# Estimates from a network trained on simulations for materials that may not exist

## Rb4Zn7N7 (space group Cmcm)
ML-r²SCAN+rVV10 results
perceptual lightness L*: 43.9

## Lu2SiO5 (space group Cmc21)
ML-r2SCAN results
max. longitudinal piezo coefficient e: 0.53 C/m2

## Ca2AlGa2Ag7 (space group P3m1)
ML-r2SCAN results
elastic modulus c12: 58 GPa

## AcInRuO6 (space group P-31c)
ML-r2SCAN results
Curie-Weiss temperature θ_CW: 184 K